Estimates, from a fitted model

# ML-estimated index of refraction; ML-estimated highest Γ-point phonon frequency [cm⁻¹]; ML-estimated bulk modulus K [GPa]; ML-estimated Debye temperature Θ_D [K]
PSe2NBr6, 2.3, 918, 9.9, 121
CdH4NF3, 1.5, 2513, 28.2, 296
Cs2ReBr6, 1.9, 234, 12.8, 114
KCsWP2O9, 1.7, 1247, 37.2, 297
K4Cd3Mo5O20, 1.8, 938, 31.7, 263
CsAlGeO4, 1.6, 946, 46.1, 331
Cs2CdO2, 1.9, 454, 34.0, 169
Gd2IrSe5, 3.5, 217, 77, 221
Sr3AsCl3, 2.1, 203, 34.3, 264
Li2CoW2O6, 2.4, 770, 142, 421
K0.01Cs3.99PtO4, 2.0, 650, 28.1, 150
Tl4Sn2PbF14, 1.7, 516, 28.1, 167
SrBrO3, 1.7, 754, 42.7, 288
La3Mn2Mg4Cl3O17, 1.9, 947, 84, 401
CsAgSnF6, 1.5, 587, 34.5, 205
NaC4AsO8, 1.6, 1791, 21.3, 288
Gd6BaLaFeO13, 2.1, 675, 137, 379
HAsO2, 1.8, 1985, 19.1, 257
NaCr(SO4)2 (C2/m), 1.7, 1251, 41.5, 433
AsCl5, 1.8, 470, 7.6, 149
CoH4(BrSe)2, 2.1, 2166, 16.5, 182
CeDyO3, 2.0, 527, 144, 382
Cs2Cd2Te3O12 (P213), 1.9, 828, 77, 295
Li7FeBrCl8, 1.7, 343, 30.9, 317